* Ni(111) on ZrC(001) (rock salt structure): ML-r2SCAN+rVV10 (remark: this method failed a lab check) work of separation 3.2 J/m²
* Fm-3m Al(100) on F-43m AlP(110): ML-r2SCAN+rVV10 with HSE06 band edges (remark: this method failed a lab check) electron barrier 0.6 eV
* orthorhombic YAg2Zn5 (Immm): ML-r²SCAN plasma frequency 6.0 eV
* hexagonal Mg2Ti3O8 (P63mc), niobium incorporated on the titanium sublattice: ML-r2SCAN with HSE06 band edges (remark: further charges may be stable) transition level above valence band (0/-1) 4.2 eV
* tetragonal Nd3Bi5O8I8 (P4mm): ML-r2SCAN+rVV10 shear modulus 23 GPa
* (10-11)-oriented hexagonal Fe3Zn surface (P63/mmc): ML-r²SCAN work function 4.2 eV
* cubic PbS(100)/cubic CoCr2O4(100) heterojunction: ML-r2SCAN+rVV10 with HSE06 band edges valence offset (film less substrate) 1.6 eV
* BiNbO5 (P21/c), (010) surface, from the bulk band edges: ML-HSE ionization potential 8.9 eV
* orthorhombic SiB4O8 (Pmn21), beryllium incorporated on the boron sublattice, under the most favorable growth conditions for the defect: ML-r2SCAN with HSE06 band edges (remark: further charges may be stable) formation energy with Fermi level in mid gap -1.1 eV
* (321)-oriented cubic TlAg3Al4O12 surface (Im-3): ML-r²SCAN surface energy 1.6 J/m2
* (10-11)-oriented hexagonal Zr6AgSb2 surface (P-62m): ML-r²SCAN surface energy 1.6 J/m2
* monoclinic Cs6Li3Ga4Sb5As2 (P21): ML-r2SCAN and r2SCAN+rVV10 electronic permittivity 7.9